Machine-learning estimates, not calculations

P-3m1 CaCd2As2(0001) covered by P6_3/mmc Lu(10-10) was studied in ML-r²SCAN+rVV10 (remark: this method failed a lab check: work of separation), where its work of separation equals 2.3 J/m².

Pm-3m CoAl(100) covered by Cmcm NiB(110) was studied in ML-r²SCAN+rVV10, where its work of separation equals 5 J/m².

Within ML-r²SCAN+rVV10, I-42d CdSnAs2(110) covered by Cmcm BaPd(010) (remark: this method failed a lab check: work of separation) is found to have a work of separation of 1.2 J/m².

Within ML-r²SCAN+rVV10, Fm-3m ZrB12(111) covered by P6_3/mmc Tm(0001) is found to have a work of separation of 4.9 J/m².

Fm-3m Rb2PbCl6(111) covered by Pmn2_1 WTe2(001) was studied in ML-r²SCAN+rVV10 (remark: this method failed a lab check: work of separation), where its work of separation equals 0.3 J/m².

I4/mcm W5Si3(101) covered by P6_3/mmc Ta4AlC3(0001) was studied in ML-r²SCAN+rVV10, where its work of separation equals 4.8 J/m².

F-43m AlP(100) covered by Pm-3n Nb3Sn(100) was studied in ML-r²SCAN+rVV10 (remark: this method failed a lab check: work of separation), where its work of separation equals 3.2 J/m².

R-3 CaSnO3(10-14) covered by Pnma SrRuO3(100) was studied in ML-r²SCAN+rVV10 (remark: this method failed a lab check: work of separation), where its work of separation equals 1.9 J/m².

Within ML-r²SCAN+rVV10, P6_3/m Ba4Ta2O9(0001) covered by Fm-3m YH2(111) (remark: this method failed a lab check: work of separation) is found to have a work of separation of 0.3 J/m².

Within ML-r²SCAN+rVV10, the Pb(001)/rutile-type MgF2(110) interface (remark: this method failed a lab check: a work of adhesion's change between two substrates) is found to have a work of separation of 0.3 J/m².

Within ML-r²SCAN+rVV10, I4/mmm TiAl3(001) covered by P6_3/mmc Mo2GaC(0001) is found to have a work of separation of 5 J/m².

P6_3/mmc La(0001) covered by Pm-3m HfRu(100) was studied in ML-r²SCAN+rVV10, where its work of separation equals 4.2 J/m².

R-3m Pt2Te3(0001) covered by Pnma Nb2C(011) was studied in ML-r²SCAN+rVV10, where its work of separation equals 1.4 J/m².

C2/c Ta6S(100) covered by I-4 Ti3Ge(110) was studied in ML-r²SCAN+rVV10, where its work of separation equals 3.9 J/m².

Within ML-r²SCAN+rVV10, P63/mmc MoSe2(0001) on Fd-3m ZnCr2O4(111) is found to have a work of separation of 0.3 J/m².

Pca21 HfO2(100) on P63mc MgTe(10-10) was studied in ML-r²SCAN+rVV10, where its work of separation equals 0.5 J/m².

Within ML-r²SCAN+rVV10, P63/mcm Y5Si3(10-10) on Pnma IrSi(101) is found to have a work of separation of 3.4 J/m².

Within ML-r²SCAN+rVV10, F-43m SiGe(110) covered by Pm-3m RbCaF3(110) is found to have a work of separation of 1 J/m².

P6/mmm TiB2(10-11) covered by Fm-3m Pb(110) was studied in ML-r²SCAN+rVV10, where its work of separation equals 1.5 J/m².

Within ML-r²SCAN+rVV10, P6_3/mcm Sc5Si3(0001) covered by Im-3m W(111) is found to have a work of separation of 4.6 J/m².

Within ML-r²SCAN+rVV10, P6_3mc MoN(10-10) covered by P6_3/mmc AuSn(10-10) is found to have a work of separation of 1.6 J/m².

Within ML-r²SCAN+rVV10, P6_3/mmc Ti(10-11) covered by P6_3/mmc Mo2GaC(0001) is found to have a work of separation of 5.6 J/m².

P4_2/nmc HfO2(001) covered by P-43m Cu3VSe4(100) was studied in ML-r²SCAN+rVV10, where its work of separation equals 0.7 J/m².

Within ML-r²SCAN+rVV10, Fd-3m YRh2(110) on Ama2 Sr2SnS4(100) (remark: this method failed a lab check: work of separation) is found to have a work of separation of 2.1 J/m².

Pm-3m LaB6(111) covered by Fm-3m Ni(100) was studied in ML-r²SCAN+rVV10, where its work of separation equals 3 J/m².

Within ML-r²SCAN+rVV10, Fm-3m LaH2(110) on P63/mmc Al5C3N(0001) (remark: this method failed a lab check: work of separation) is found to have a work of separation of 1 J/m².

Within ML-r²SCAN+rVV10, R-3m Pt3Te4(0001) covered by P6/mmm ScB2(11-20) is found to have a work of separation of 1.6 J/m².

P2_12_12_1 BeO2H2(001) covered by Fm-3m Ag(111) was studied in ML-r²SCAN+rVV10 (remark: this method failed a lab check: work of separation), where its work of separation equals 0.4 J/m².

Within ML-r²SCAN+rVV10, R-3m RbHoO2(0001) covered by Pm-3m BaMoO3(100) (remark: this method failed a lab check: work of separation) is found to have a work of separation of 0.5 J/m².

P-62m SrAs(10-10) covered by P6_3/mmc Cd(0001) was studied in ML-r²SCAN+rVV10 (remark: this method failed a lab check: work of separation), where its work of separation equals 1 J/m².

Within ML-r²SCAN+rVV10, Ag(111) on LiCl(001) (rock salt structure) (remark: this method failed a lab check: a work of adhesion's change between two substrates) is found to have a work of separation of 0.4 J/m².

I4/mcm Hf2Ge(101) on I41/amd Mo2N(001) was studied in ML-r²SCAN+rVV10, where its work of separation equals 3.4 J/m².